A fitted model's guesses for real and hypothetical materials (not calculations)

Calculations on La₃GeZn₂ in P4/mmm with ML-r²SCAN yield an Im ε_inter at ħω = 0.75 eV of 39. Calculations on Ba₂YBiO₆ in Fm-3m (at a temperature of 300 K) with ML-r²SCAN yield a coherence contribution to lattice thermal conductivity in percent of 17. Calculations on CaTiNbRh2 in I-4m2 with ML-r²SCAN yield a density of 6.6 g/cm^3. With ML-r²SCAN, we obtain for HfTa4Sn4Ir5Rh2 in P4/mmm a maximum plasma energy ħω_p of 3.3 eV.